Estimates for ideal, clean interfaces

Q: What does ML-r2SCAN+rVV10 give for a film of Na(110) on ZrN(110) (rock salt structure) (remark: this method has passed no lab check, and failed one on pairs that react)?
A: The work of separation is 1.24 J/m².

Task: estimate the ML-r2SCAN+rVV10 result for P63/mmc BaAgSb(0001) on P-3m1 BaMg2Sb2(0001).
Answer: work of separation 0.95 J/m²

Q: What does ML-r2SCAN+rVV10 give for a film of CuAu(101) on B-terminated HfB<sub>2</sub>(0001) (aluminium diboride structure) (remark: this method has passed no lab check, and failed one on pairs that react)?
A: The work of separation is 3.27 J/m².

Q: What does ML-r2SCAN+rVV10 give for Imm2 Cu2SnTe3(010) on I41/amd HfSiO4(100) (remark: this method failed a lab check: work of separation)?
A: The work of separation is 0.51 J/m².

Task: estimate the ML-r2SCAN+rVV10 result for the Bi<sub>2</sub>O<sub>2</sub>Se(112) [I4/mmm]/Ag<sub>2</sub>BaGeS<sub>4</sub>(100) [I-42m] interface.
Answer: work of separation 0.41 J/m²

Task: estimate the ML-r2SCAN+rVV10 result for P4/mmm TiAl(110) on I4/mmm VNi3(101).
Answer: work of separation 4.58 J/m²

Task: estimate the ML-r2SCAN+rVV10 result for the Hf(10-11) [P6<sub>3</sub>/mmc]/MgAl<sub>2</sub>O<sub>4</sub>(110) [Fd-3m] interface (remark: this method failed a lab check: work of separation).
Answer: work of separation 2.24 J/m²

Q: What does ML-r2SCAN+rVV10 give for P3221 SiO2(10-10) on Pmc21 AlInN2(010) [wurtzite (10-10)]?
A: The work of separation is 3.2 J/m².

Task: estimate the ML-r2SCAN+rVV10 result for Au(001) on GaPO4(01−12) (berlinite structure) (remark: this method failed a lab check: a work of adhesion's change between two substrates).
Answer: work of separation 0.63 J/m²

Task: estimate the ML-r2SCAN+rVV10 result for the MoO<sub>2</sub>(001) [P4<sub>2</sub>/mnm]/YAg(100) [Pm-3m] interface.
Answer: work of separation 4.17 J/m²

Q: What does ML-r2SCAN+rVV10 give for the Pt<sub>2</sub>B(0001) [P6<sub>3</sub>/mmc]/V<sub>2</sub>C(110) [Pbcn] interface?
A: The work of separation is 4.75 J/m².

Task: estimate the ML-r2SCAN+rVV10 result for the KMgF<sub>3</sub>(100) [Pm-3m]/LaCuOSe(101) [P4/nmm] interface.
Answer: work of separation 0.86 J/m²